Estimates, from a fitted model

ML-estimated tensile modulus [GPa]
Fe2.4Ru0.1In: 128
Rh0.9Ni0.1C0.88: 232
La1.9B0.1C3.025: 111
Nb3.3Co9.7: 265
Gd0.2Lu0.8: 69
Sr(SAs)2: 47.0
Ta0.7V0.3C: 505
VPtMo: 269